BaCoON (space group Cmcm), neutral Ba vacancy, Ba-rich by ML-r2SCAN -> E_f (unrelaxed) 6.2 eV
B6 Ba4 O13 (space group #217), neutral Ba vacancy defect, Ba-rich regime by ML-r2SCAN -> E_f (unrelaxed) 10.8 eV
Al2 O7 Sn2 (space group #227), neutral Al vacancy defect, Al-rich regime by ML-r2SCAN -> E_f (unrelaxed) 14.0 eV
Ir3 N1 (space group #115), neutral Ir vacancy defect, Ir-rich regime by ML-r2SCAN -> E_f (unrelaxed) 1.48 eV
Mg2 O1 Sc4 (space group #227), neutral O vacancy defect, O-rich regime by ML-r2SCAN -> E_f (unrelaxed) 6.7 eV
wurtzite-kesterite Ag2ZnSiS4, neutral Ag vacancy defect, Ag-rich regime by ML-r2SCAN -> E_f (unrelaxed) 1.34 eV
Au1 Mg2 Se1 (space group #63), neutral Mg vacancy defect, Mg-rich regime by ML-r2SCAN -> E_f (unrelaxed) 1.47 eV
C2 Hf3 Sc1 Se2 (space group #156), neutral Sc vacancy defect, Sc-rich regime by ML-r2SCAN -> E_f (unrelaxed) 4.41 eV
Ge2 Mn2 W1 (space group #139), neutral W vacancy defect, W-rich regime by ML-r2SCAN -> E_f (unrelaxed) 0.92 eV
Ca3TiSb5 (space group P63/mcm), neutral Ca vacancy, Ca-rich by ML-r2SCAN+rVV10 -> E_f (unrelaxed) 3.48 eV
Ga9 Mg3 Mn2 (space group #71), neutral Mg vacancy defect, Mg-rich regime by ML-r2SCAN -> E_f (unrelaxed) 0.98 eV
ZrV2Au4 (space group I4/mmm), neutral Zr vacancy, Zr-rich by ML-r2SCAN -> E_f (unrelaxed) 2.94 eV
Ba2CaSnSe4 (space group P2/m), neutral Ca vacancy, Ca-rich by ML-r2SCAN+rVV10 -> E_f (unrelaxed) 6.6 eV
La4CoPt (space group C2/c), neutral La vacancy, La-rich by ML-r2SCAN -> E_f (unrelaxed) 2.17 eV
Li3Ta6Mo2WN12 (space group P4/mmm), neutral W vacancy, W-rich by ML-r2SCAN -> E_f (unrelaxed) 1.75 eV
Mg1 N2 Si1 (space group #33), neutral N vacancy defect, N-rich regime by ML-r2SCAN -> E_f (unrelaxed) 6.0 eV
Ge2 Ru1 (space group #58), neutral Ge vacancy defect, Ge-rich regime by ML-r2SCAN -> E_f (unrelaxed) 3.04 eV
S1 Se1 Sn2 (space group #160), neutral Se vacancy defect, Se-rich regime by ML-r2SCAN+rVV10 -> E_f (unrelaxed) 2.64 eV
Ge1 Mn1 W2 (space group #225), neutral Ge vacancy defect, Ge-rich regime by ML-r2SCAN -> E_f (unrelaxed) 2.21 eV
Ga2 La1 Pd2 (space group #129), neutral La vacancy defect, La-rich regime by ML-r2SCAN -> E_f (unrelaxed) 4.23 eV
Ag1 In1 S4 Zn2 (space group #121), neutral Ag vacancy defect, Ag-rich regime by ML-r2SCAN -> E_f (unrelaxed) 1.55 eV
Ga3LaN4 (space group Cm), neutral La vacancy, La-rich by ML-r2SCAN -> E_f (unrelaxed) 9.4 eV
Hf3Ta3CoNi (space group Pmm2), neutral Co vacancy, Co-rich by ML-r2SCAN -> E_f (unrelaxed) 2.17 eV
Ba2 La1 O6 Sb1 (space group #12), neutral Sb vacancy defect, Sb-rich regime by ML-r2SCAN -> E_f (unrelaxed) 14.5 eV
Ba1 F1 I2 In1 (space group #129), neutral F vacancy defect, F-rich regime by ML-r2SCAN -> E_f (unrelaxed) 6.8 eV
RbZn4(AlO3)3 (space group P2/c), neutral O vacancy, O-rich by ML-r2SCAN -> E_f (unrelaxed) 5.5 eV
Cr3 Mn2 (space group #213), neutral Cr vacancy defect, Cr-rich regime by ML-r2SCAN -> E_f (unrelaxed) 1.52 eV
YGa3 (space group Cmcm), neutral Ga vacancy, Ga-rich by ML-r2SCAN -> E_f (unrelaxed) 1.02 eV
Sr6SnGe2 (space group Immm), neutral Sn vacancy, Sn-rich by ML-r2SCAN -> E_f (unrelaxed) 3.03 eV
Ca1 Ga2 Rh1 (space group #62), neutral Ga vacancy defect, Ga-rich regime by ML-r2SCAN -> E_f (unrelaxed) 2.21 eV
NbSe2 (space group P-3m1), neutral Se vacancy, Se-rich by ML-r2SCAN+rVV10 -> E_f (unrelaxed) 2.91 eV
La9 Mn3 Mo4 (space group #194), neutral Mo vacancy defect, Mo-rich regime by ML-r2SCAN -> E_f (unrelaxed) 1.38 eV